These calculated values have been blurred a little, so none is exact

The La(Al)–Ca(Al) complex in α-Al2O3 was studied in approximate HSE06 hybrid DFT (remark: the host may rearrange around Ca_Al–La_Al(+1)), where its E_CBM - E(1+/0) equals 7.74 eV. Within approximate HSE06 hybrid DFT, Be on Ga's site next to interstitial H in beta-Ga2O3 (C2/m) is found to have an E_CBM - E(1+/0) of 3.58 eV. Within approximate HSE06 hybrid DFT, the O(i)–W(Hf) complex in ZrHfO4 (Pc) (modeled as an ordered alloy) is found to have an E_CBM - E(0/1-) of 1.85 eV. Within approximate HSE06 hybrid DFT, O vacancy in monoclinic HfO2 (P21/c) is found to have an E_CBM - E(0/1-) of 0.01 eV. The Ca(La)–Ca(La) complex in rhombohedral AlLaO3 (R-3c) was studied in approximate HSE06 hybrid DFT, where its E_CBM - E(1+/0) equals 4.91 eV. Within approximate HSE06 hybrid DFT, the C(i)–Mg(Si) complex in 4H-SiC (remark: Mg_Si–C_i can rearrange into a lower defect) is found to have an E_CBM - E(0/1-) of 1.01 eV. The S(C)–Ge(C) complex in cubic diamond (C) was studied in approximate HSE06 hybrid DFT, where its E_CBM - E(2+/1+) equals 2.86 eV. The V(N)–C(B) complex in h-BN was studied in approximate HSE06 hybrid DFT (remark: C_B–v_N can rearrange into a lower defect), where its E_CBM - E(2+/1+) equals 4.12 eV. Ca on Y's site next to Zr on Y's site in cubic Y2O3 (Ia-3) was studied in approximate HSE06 hybrid DFT, where its E_CBM - E(0/1-) equals 0.06 eV. The V(In)–Ga(In) complex in bixbyite In2O3 (Ia-3) was studied in approximate HSE06 hybrid DFT, where its E_CBM - E(0/1-) equals -0.02 eV. The N(S)–C(S) complex in 2H-WS2 (P63/mmc) was studied in approximate HSE06 hybrid DFT (remark: C_S–N_S(-2) has its parts in two layers), where its E_CBM - E(1-/2-) equals -0.14 eV. Within approximate HSE06 hybrid DFT, the V(Zn)–N(O) complex in ZnO (remark: N_O–v_Zn can rearrange into a lower defect) is found to have an E_CBM - E(1+/2-) of 0.34 eV.